Estimated by a model fitted to DFT

| crystal | space group | system | theory | remark | result |
|---|---|---|---|---|---|
| wurtzite AlN | - | substitutional Y on the Al site immediately neighbouring the W-on-Al substitution | surrogate HSE06 | shallow levels aren't counted | ε(+3/+2) referenced to the valence band edge 1.56 eV |
| MgO | Fm-3m | one Ni atom in place of a host Mg atom adjacent to La substituting for Mg | ML-predicted HSE06 | shallow levels aren't counted | position of the 0/-1 level above the VBM 5.65 eV |
| monoclinic Ga2O3 | - | complex of Be replacing a Ga atom and P in place of one Ga atom | ML-HSE06 | shallow levels aren't counted | transition level above valence band (+2/+1) 0.5 eV |
| 4H-SiC | - | sulfur on the silicon site beside phosphorus at a silicon site | surrogate HSE06 | shallow levels aren't counted | +2/+1 thermodynamic level (from VBM) 1.59 eV |
| HfO2 | Pca21 | nearest-neighbor pair of Mg on the Hf site and As substituting for Hf | ML-predicted HSE06 | shallow levels aren't counted | transition level above valence band (+1/-1) 1.25 eV |
| zinc-blende GaSb | - | N on Sb's site next to N on Sb's site | surrogate HSE06 | shallow levels aren't counted | transition level above valence band (0/-2) 0.74 eV |
| bixbyite In2O3 | - | Hf at a site normally held by In as a nearest neighbour of substitutional Se on the O site | ML-predicted HSE06 | shallow levels aren't counted | +5/+3 charge-state transition energy above the VBM 0.42 eV |
| alpha-Al2O3 | R-3c | Li_i defect and one Hf atom in place of a host Al atom on neighbouring sites | ML-HSE06 | shallow levels aren't counted | position of the -1/-2 level above the VBM 7.91 eV |
| silicon | - | 1NN complex of a single Ag atom replacing Si with an interstitial O atom | estimated HSE06 | shallow levels aren't counted | transition level for 0/-1 relative to the VBM 0.79 eV |
| monoclinic ZrO2 | - | Ag_Zr substitution next to a H atom at an interstitial site | ML-estimated HSE06 | shallow levels aren't counted | +1/0 thermodynamic level (from VBM) 0.63 eV |
| bulk 2H-WS2 | - | nearest-neighbour configuration of a single O atom replacing S and one Sr atom in place of a host W atom | estimated HSE06 | shallow levels aren't counted | transition level above valence band (-1/-2) 0.77 eV |
| HfZrO4 | Pc | Sb in place of one Hf atom paired with a Zr_i interstitial, an ordered alloy | ML-predicted HSE06 | shallow levels aren't counted | ε(+3/+1) referenced to the valence band edge 3.66 eV |
| diamond | - | 1NN complex of the Be interstitial with a single O atom replacing C | ML-estimated HSE06 | shallow levels aren't counted | energy of the +2/+1 transition above the valence band top 0.38 eV |
| CuAu-I ordered InGaAs2 | P-4m2 | Mn on In's site next to Ta on Ga's site, an ordered alloy | ML-predicted HSE06 | shallow levels aren't counted | ε(+1/0) − E_V 0.5 eV |
| wurtzite ZnO | - | substitutional La on the Zn site with an interstitial Zn atom as its nearest neighbour | estimated HSE06 | shallow levels aren't counted | transition level above valence band (+3/+1) 2.25 eV |
| wurtzite BeO | P63mc | nearest-neighbor pair of a Cl_i interstitial and a copper atom occupying a beryllium site | ML-HSE06 | shallow levels aren't counted | location of ε(+1/0) above the valence band edge 2.83 eV |
| h-BN | - | nearest-neighbor pair of a Sc_B substitution and boron in place of one nitrogen atom | ML-estimated HSE06 | shallow levels aren't counted | thermodynamic +1/0 level above the valence band 1.74 eV |
| alpha-quartz SiO2 | - | nearest-neighbor pair of a Li atom at an interstitial site and an Y_Si substitution | surrogate HSE06 | shallow levels aren't counted | transition level above valence band (+2/+1) 0.17 eV |
| rhombohedral LaAlO3 | - | niobium on the lanthanum site paired with a chromium interstitial | ML-estimated HSE06 | shallow levels aren't counted | +6/+5 charge-state transition energy above the VBM 0.46 eV |
| 2H-MoS2 | - | Sc on the Mo sublattice immediately neighbouring the Sr_Mo substitutional defect | ML-estimated HSE06 | shallow levels aren't counted | -2/-3 ionization level above the VBM 1.42 eV |
| germanium | - | Pd at a site normally held by Ge adjacent to one Al atom in place of a host Ge atom | surrogate HSE06 | shallow levels aren't counted | location of ε(0/-1) above the valence band edge 0.26 eV |
| wurtzite GaN | - | yttrium substituting for gallium next to a vacancy on the gallium site | ML-HSE06 | shallow levels aren't counted | 0/-1 level relative to the VBM 1.46 eV |
| tetragonal rutile SnO2 | - | Al_Sn-Ca_Sn pair | ML-estimated HSE06 | shallow levels aren't counted | transition level above valence band (+1/0) 0.39 eV |
| HfSiO4 | I41/amd | nearest-neighbor pair of a H interstitial and C substituting for O | ML-estimated HSE06 | shallow levels aren't counted | E(+3/+1) − E_VBM 2.34 eV |
| beta-Si3N4 | - | nearest-neighbour pair of B occupying one Si site and the Te_N substitutional defect | surrogate HSE06 | shallow levels aren't counted | ε(+1/0) − E_V 1.15 eV |